This document contains no calculations or measurements, only machine-learned estimates of what each named method would give. Some random noise has been added.

What does ML-HSE06 give for the binding energy E_b for neutral defects (positive if bound) of substitutional Sn adjacent to Cl at an interstitial site (Sn_C–Cl_i) in diamond (C)? 2.03 eV.
Going by ML-HSE06, the pairing energy (neutral defects, isolated defects minus complex) for a pair made of N incorporated on the O sublattice and Co in an interstitial position (N<sub>O</sub>–Co<sub>i</sub>) in tetragonal strontium titanium oxide should be 3.2 eV.
ML-HSE06 predicts the binding energy (positive if they attract) (between neutral defects) for Au on Zr's site next to Mg on Hf's site in HfZrO4 (Pc, an ordered alloy) to be about 0.6 eV.
Entry for a defect pair of a Pd interstitial defect and an Au interstitial defect in 2H-WSe$_2$ (P6$_3$/mmc): ML-HSE06 binding energy E$_b$ (neutral pair from neutral constituents, isolated defects minus complex) = 0.9 eV.
Result for a Ta–vacancy defect pair (Ta(Al)–v(Al)) in B3 aluminum arsenide, ML-HSE06 level, association energy (positive means attraction) for neutral defects: about 2.2 eV.
Estimated binding energy (positive if they attract) (between neutral defects) for a Zn–Co defect pair (Zn_i–Co_i) in 3C-SiC (F-43m, no. 216) (ML-HSE06): 1.66 eV.
Property: binding energy E_b (neutral defects, isolated defects minus complex); system: the Ta-Se pair (Ta_i–Se_O) in ZnO (zinc(II) oxide); ML-HSE06 value: -0.3 eV.
